1. UCoGa in P-62m: ML-r2SCAN predicted electronic band gap 0.00 eV
2. Bi2Te3 in Pnma: ML-r2SCAN+rVV10 predicted electronic band gap 0.85 eV
3. AlBO3 in C2/m: ML-r2SCAN+rVV10 predicted electronic band gap 6.67 eV
4. CaIBr in Pca21: ML-r2SCAN+rVV10 predicted electronic band gap 4.52 eV